Estimates only: a machine-learned model predicted what each named method would give, and no value below is a calculation or measurement. Some random noise has been added.

ML-predicted HSE predicts the binding energy (positive if they attract) (between neutral defects) for H on Si's site next to Re on Si's site in zinc-blende SiGe (F-43m, an ordered alloy) to be about 1.0 eV.
For reference, the ML-predicted HSE E_bind (positive means attraction) for neutral defects for La on Si's site next to interstitial Cl in diamond cubic Si (Fd-3m) is 2.0 eV.
The binding energy (positive if they attract) (between neutral defects) for Pd on Si's site next to Pt on Ge's site in zinc-blende SiGe (F-43m, an ordered alloy), according to ML-predicted HSE, is 0.3 eV.
ML-predicted HSE puts the pair binding energy for neutral defects (> 0 is attractive) for a Br–B defect pair (Br_Ge–B_Ge) in zinc-blende Si0.5Ge0.5 (ordered alloy phase) at 1.44 eV.
Modelling Nb on Ge's site next to interstitial Fe in diamond-cubic Ge (Fd-3m) with ML-predicted HSE, one finds that the E$_{bind}$ (isolated defects minus complex) for neutral pair from neutral constituents is 1.25 eV.
At the ML-predicted HSE level, the pair binding energy (isolated defects minus complex) for neutral pair from neutral constituents for F on Si's site next to interstitial Al in diamond cubic Si (Fd-3m) is 3.5 eV.
Going by ML-predicted HSE, the capture energy (drop in energy on adding one neutral interstitial to the neutral cluster) for diamond-cubic germanium containing an interstitial Li atom attached to the vacancy-dopant cluster NV should be 2.2 eV.
At the ML-predicted HSE level, the binding energy E$_{b}$ (neutral pair from neutral constituents, isolated defects minus complex) for an iron–fluorine defect pair (Fe$_{\mathrm{i}}$–F$_{\mathrm{Ge}}$) in zinc-blende Si$_{0.5}$Ge$_{0.5}$ (chemically ordered alloy) is 2.5 eV.
For the binding energy (positive if they attract) (between neutral defects) of Pt on Si's site next to S on Si's site in zinc-blende SiGe (F-43m, an ordered alloy), ML-predicted HSE yields 1.58 eV.
